Estimates, from a fitted model

Columns: ML-estimated Debye temperature [kelvin]; ML-estimated volume per atom [Å^3]; ML-estimated total thermal conductivity [W/(cm K)]
GdTaMo is 218, 21, 0.14
HfRhSn0.03Ge0.97 is 306, 16.3, 0.067
Si2Pd is 353, 15.4, 0.29
BiNiO is 234, 15.5, 0.18
CaNiBi (F-43m, No. 216) is 224, 23, 0.16
Na24TePb3O21 is 391, 13.7, 0.022
SbAu2 is 166, 20, 0.25
Er0.61Sc0.39MnSi is 388, 17.3, 0.036
BaNi2SnSe4 is 215, 24, 0.009
CuSb2 is 238, 23, 0.26
Al5La3O12 is 576, 12.2, 0.068
Sr5Ga2Sb6 is 217, 32, 0.011
SrGe2Pt is 255, 21, 0.15
Nb5Sn2Ge is 346, 18.2, 0.11
Os0.97Ru0.03 (P63/mmc, No. 194) is 475, 14.0, 1.0
Pt(MnSn)6 is 290, 18.6, 0.076
HfScMnNbV is 278, 17.9, 0.11
PrHfGe3 is 310, 21, 0.12
TiSn2 is 309, 21, 0.27
LiLu(WO4)2 is 328, 11.8, 0.031
LuFe4Sn2 is 301, 16.3, 0.059
Al3Ir is 389, 15.2, 0.10
CsNbSe2 is 226, 26, 0.020
Li0.88Sn3O0.32N3.68 is 468, 12.6, 0.09